Machine-learned estimates follow: all values approximate what the named method would give, and none is a calculation or measurement. Some random noise has been added.

The short answer is that the ML-r2SCAN interface segregation energy for substitutional Si on the Ge site at the interface of Ge(111) with an overlayer of Hf3Si2 (remark: an idealized interface) is about 0.0 eV.
ML-r2SCAN+rVV10 | an interface holding Cl at a dose of 1.3e15 cm^-2 between Bi(0001) and niobium monoxide-type NbO(110) (remark: this method has passed no lab check, and failed one on pairs that react) | relaxed work of separation (cost per unit area of detaching the film, with the impurity on the more favourable face) | about 1.2 J/m2
Going by ML-HSE06, the pairing energy (isolated neutral defects minus neutral pair, positive if bound) for an extra vanadium atom between lattice sites paired with interstitial C at nearest-neighbour distance in Sc2O3 (Ia-3) should be 3.9 eV.
With the ML-HSE06 functional, the binding energy (energy released when two neutral defects form a neutral pair) for a defect pair in SiGe with an interstitial Zr atom next to a single Bi atom replacing Si works out to -0.1 eV.
Applied to the defect in Si made by adding an extra Nb atom between lattice sites to the BV complex (remark: all defects neutral), ML-HSE06 gives the interstitial-to-cluster binding energy as 3.8 eV.
Note that the ML-HSE06 neutral-state binding energy for SiGe, ordered as zinc blende (the real alloy is random) containing the P-on-Ge substitution and the W-on-Ge substitution as nearest neighbours is 1.39 eV.
Result for one Pt atom in an interstitial position added to a vacant site bordered by four Zn in substitutional positions in germanium, ML-HSE06 level, attachment energy (one extra neutral interstitial joining a neutral cluster, positive if bound): 2.2 eV.
If ML-r2SCAN is used for substitutional Te on the Ge site at the interface of Ge(110) with an overlayer of Hf3Ge2 (U3Si2 type) (remark: an idealized interface), the resulting best-site segregation energy is -2.3 eV.
Entry for one Ag atom in an interstitial position immediately neighbouring H at a site normally held by O in rock-salt MgO: ML-HSE06 pair binding energy (neutral charge states, negative if unbound) = 5.3 eV.
We consider Mo(110) deposited over N at 12.8 atoms per nm² on Ga2O3(100) (β-gallia structure) (remark: not checked against measurements), for which the ML-r2SCAN relaxed adhesion energy (work per area to split the interface, minimized over which surface keeps the impurity) is 0.3 J/m².
This section concerns an interstitial vanadium atom at the Nb (bcc)/Si(001) interface (remark: an idealized interface), whose interface segregation energy (referenced to the dopant inside the semiconductor, negative if the best interface site attracts it) in ML-r2SCAN is -2.22 eV.
For the pair stabilization energy (energy saved by combining two neutral defects into a neutral complex) of Ge (Fd-3m) containing the O_Ge substitutional defect and substitutional Fe on the Ge site as nearest neighbours, ML-HSE06 yields 1.7 eV.
The ML-HSE06 prediction for the defect-pair binding energy of the first-neighbour pair formed by Ru at an interstitial site and one Fe atom in an interstitial position in Y2O3 (Ia-3) (remark: all defects neutral) is about 1.4 eV.
The value we adopt for the ML-r2SCAN segregation energy per dopant atom of N occupying one Ge site at the plane of contact between TiIr and Ge(001) (remark: an idealized interface) is about -1.43 eV.
Method: ML-r2SCAN+rVV10; property: work of separation (relaxed separated slabs minus the joined interface, per unit area, with the impurity on its preferred side); structure: Au(001) bonded to α-MoB-type WB(112) with C at 7.8 atoms per nm² in between (remark: this method has passed no lab check, and failed one on pairs that react); value: about 2.0 J/m2.
